Estimates, from a fitted model

For each compound: ML-estimated Debye temperature [K]; ML-estimated thermal conductivity λ [W/(m K)]
Ti2SnNd is 270 4.44
SrAl3 is 360 21.1
AlB$_{2}$Ir$_{2}$ is 380 15.1
Sr$_{8}$Ga$_{5}$Si$_{41}$ is 420 9.0
SRuCl [P4/nmm, #129] is 270 6.5
Co$_{6}$Ni$_{6}$C [Fd$\bar{3}$m, #227] is 440 29.1
NiSe$_{0.95}$S$_{0.05}$ is 290 6.6
Rb5SnP3 is 160 0.80
Al$_{2}$Pt$_{3}$B is 300 21.0
TlAlS2 is 200 1.05
Ba$_{2}$FeOsF$_{6}$ [Fm$\bar{3}$m, #225] is 260 1.54
DyAgS$_{2}$ is 220 1.02
AsGeW$_{2}$ is 350 11.5
TiSiS$_{3}$ is 310 3.54